# Estimates from a network trained on simulations (not simulated directly)

ML-r²SCAN run on AcMg₂SbO₆ [No. 146], temperature: 300 K finished: thermal diffusivity α (lattice only) = 2.06 mm²/s
ML-r²SCAN run on MoCa₂Na₂O₆ [No. 12], temperature: 300 K finished: thermal diffusivity α (lattice only) = 1.61 mm²/s
ML-r2SCAN+rVV10 run on Sc₂S₃ [No. 70], temperature: 300 K finished: thermal diffusivity α (lattice only) = 3.20 mm²/s
ML-r²SCAN run on Ba₂B₂O₅ [No. 14], temperature: 300 K finished: thermal diffusivity α (lattice only) = 0.78 mm²/s
ML-r²SCAN run on Hg₅Cu₁₀Ge₅Te₁₀Se₆S₄ [No. 15], temperature: 300 K finished: thermal diffusivity α (lattice only) = 0.56 mm²/s
ML-r2SCAN+U run on PaCrSr₄O₈ [No. 65], temperature: 300 K finished: thermal diffusivity α (lattice only) = 1.29 mm²/s
ML-r2SCAN+U run on AlTeSbO6 [P42nm], at 300 K finished: thermal diffusivity α (lattice only) = 4.8 mm²/s
ML-r²SCAN run on Ca₅BaP₄ [No. 164], temperature: 300 K finished: thermal diffusivity α (lattice only) = 1.35 mm²/s
ML-r2SCAN+U run on MoSnCo₂O₆ [No. 146], temperature: 300 K finished: thermal diffusivity α (lattice only) = 3.37 mm²/s
ML-r²SCAN run on NbTaO₅ [No. 2], temperature: 300 K finished: thermal diffusivity α (lattice only) = 2.36 mm²/s
ML-r²SCAN run on Ga₂BaO₄ [No. 62], temperature: 300 K finished: thermal diffusivity α (lattice only) = 1.70 mm²/s
ML-r²SCAN run on Y3O4F [Cmcm], at 300 K finished: thermal diffusivity α (lattice only) = 3.18 mm²/s
ML-r2SCAN+U run on MgCo₂P₂O₈ [No. 14], temperature: 300 K finished: thermal diffusivity α (lattice only) = 2.20 mm²/s
ML-r²SCAN run on K2Li14Ge3O14 [Immm], at 300 K finished: thermal diffusivity α (lattice only) = 0.89 mm²/s
ML-r²SCAN run on CaI₂ [No. 33], temperature: 300 K finished: thermal diffusivity α (lattice only) = 0.59 mm²/s
ML-r2SCAN+rVV10 run on KCuCl3 [C2/c], at 300 K finished: thermal diffusivity α (lattice only) = 0.350 mm²/s